Values estimated by a neural network for real and hypothetical materials.

We ran ML-r2SCAN with HSE06's shift on glassy 64Ta2O5·36La2O3 (remark: a learned potential made the glass; this method failed a lab check) and found that its predicted optical band gap E_g from the Tauc plot is 4.94 eV.
When glassy Si0.77B0.23O0.58N0.87 is calculated with ML-r2SCAN with HSE06's shift (remark: a learned potential made the glass; this method failed a lab check), the predicted optical band gap E_g from the Tauc plot is 4.85 eV.
We ran ML-r2SCAN with HSE06's shift on glassy 67.5MgO·32.5Al2O3 (remark: a learned potential made the glass; this method failed a lab check) and found that its predicted optical band gap E_g from the Tauc plot is 4.76 eV.
We ran ML-r2SCAN with HSE06's shift on glassy 69.8HfO2·24.3SiO2·5.8La2O3 (remark: a learned potential made the glass; this method failed a lab check) and found that its predicted optical band gap E_g from the Tauc plot is 5.74 eV.
We ran ML-r2SCAN with HSE06's shift on glassy Si0.72Al0.2Y0.08O1.284N0.384 (remark: a learned potential made the glass; this method failed a lab check) and found that its predicted optical band gap E_g from the Tauc plot is 5.46 eV.
We ran ML-r2SCAN with HSE06's shift on amorphous Ta75Zr13Ti6Si6 oxide (remark: a learned potential made the glass; this method failed a lab check) and found that its predicted optical band gap E_g from the Tauc plot is 4.63 eV.
When glassy Ge8As13Te66Se13 is calculated with ML-r2SCAN with HSE06's shift (remark: a learned potential made the glass; this method failed a lab check), the predicted optical band gap E_g from the Tauc plot is 0.68 eV.
When glassy Si0.63Y0.31Zr0.06O1.021N0.55 is calculated with ML-r2SCAN with HSE06's shift (remark: a learned potential made the glass; this method failed a lab check), the predicted optical band gap E_g from the Tauc plot is 4.27 eV.